Neural-network predictions for known or invented materials.

ML-r2SCAN run on Ta3TiTl9Se13S2 (Pnma), (010) face finished: surface energy per unit area = 0.1 J/m2